Estimates, from a fitted model

# ML-estimated band-gap energy [eV]; ML-estimated ε_∞; ML-estimated hardness H [GPa]; ML-estimated Debye θ [kelvin]
BiOI0.98P0.02 is 1.79 7.4 1.38 144
NaGeAuS3 is 2.46 5.6 1.34 176
CuGa0.8Pb0.2S2 is 1.94 7.0 3.47 303
KGdSe2 is 3.10 5.3 1.48 226
AgHg2YS4 is 1.79 7.1 1.33 177
BaSiIn2Se6 is 2.36 6.2 3.08 195
AgIn0.9Sn0.1O2 is 2.99 4.74 4.51 293
Cs0.92Ag0.08ScSe2O6 is 4.34 3.11 2.97 268